MoGeSn (No. 216) / ML-r²SCAN / abs. cross section per particle volume (small sphere in water, 700–1350 nm): 3.56 μm²/μm³